Every entry in this file is a machine-learned estimate of what the listed functional would return, not a calculated or measured result. Some random noise has been added.

Within ML-predicted r²SCAN+rVV10, the film-substrate work of separation (including relaxation, with the impurity remaining on the surface where it is more stable) for an interface holding an amount of Cr equivalent to 0.17 ML between TiN(001) and YTaO4(010) (M′-fergusonite type) (remark: this method failed a lab check: a work of adhesion's change between two substrates) comes to 1.35 J/m^2.
In ML-predicted r2SCAN, the relaxed separation work associated with Cu3Au(111) in contact with TiSi2(111) (C49 structure) across an interface containing 3/4 ML of B (remark: not checked against measurements) is 1.70 J/m^2.
The ML-predicted HSE06 number for the binding energy (positive if they attract) (between neutral defects) of Fe on B's site next to interstitial Nb in cubic BAs (F-43m) is 1.7 eV.
The ML-predicted HSE06 result for the binding energy of the complex (isolated defects minus complex) for neutral defects of Al at an interstitial site complexed with Co at an interstitial site in zinc blende Si₀.₅Ge₀.₅ (an ordered alloy) is about 1.4 eV.
Note that the ML-predicted r2SCAN bulk-to-interface segregation energy for Ge on the Si sublattice at the boundary between Si(111) and a film of TiGe2 (remark: an idealized interface) is -0.1 eV.
At the ML-predicted HSE06 level, the binding energy for neutral pair from neutral constituents (isolated defects minus complex) for Sb on O's site next to interstitial Fe in α-Al2O3 (R-3c) is 3.8 eV.
The ML-predicted HSE06 pair binding energy (positive if bound) for neutral pair from neutral constituents for F on Ge's site next to Fe on Ge's site in zinc-blende SiGe (F-43m, an ordered alloy) is 1.2 eV.
In this work, the segregation energy (best interface site versus semiconductor bulk, negative values favour pile-up) for Se at a site normally held by Si where NbAu2 meets Si(111) (remark: an idealized interface) at the ML-predicted r2SCAN level is -1.37 eV.
Checked the ML-predicted HSE06 interstitial trapping energy (energy before capture minus energy after, neutral charge states throughout) for the dopant-decorated vacancy Si4V in diamond-cubic germanium with the Pt interstitial attached and got 4.88 eV.
With ML-predicted HSE06, the stepwise interstitial binding energy for the complex formed when one Co atom in an interstitial position joins the vacancy-centred N4V cluster in Ge (remark: all defects neutral) is 0.36 eV.
This section concerns S on As's site next to interstitial Ru in zinc-blende AlAs (F-43m), whose pairing energy (energy cost of separating the pair) for neutral defects in ML-predicted HSE06 is 0.5 eV.
Using ML-predicted r2SCAN, we find that the solute segregation energy (energy with the dopant at its preferred interface site less that with it in the semiconductor) for a single In atom replacing Si at the W/Si(111) interface (remark: an idealized interface) is -0.8 eV.
The work of separation after relaxation that ML-predicted r2SCAN assigns to the interface between Cu3Au(111) and VB(101) (CrB type) containing 2/3 ML of N (remark: not checked against measurements) is 1.0 J/m^2.
System: substitutional Sb on the Mo site and an adsorbed S atom side by side in ML MoS2; functional: ML-predicted HSE06; neutral-pair binding energy (positive when the pair is more stable than its separate neutral parts): about 0.70 eV.
Within ML-predicted r²SCAN+rVV10, the interfacial work of separation (both surfaces relaxed, impurity retained by the one that binds it more strongly) for the Mo(110)/LaScO3(010) (orthorhombic perovskite type) interface after the addition of an amount of N equivalent to 2/3 ML (remark: this method failed a lab check: a work of adhesion's change between two substrates) comes to 1.2 J/m^2.
We consider one Cl atom in place of a host Se atom next to an added N atom on top of the layer in ML WSe2, for which the ML-predicted HSE06 pair binding energy (energy of the isolated neutral defects minus that of the neutral pair) is 0.7 eV.
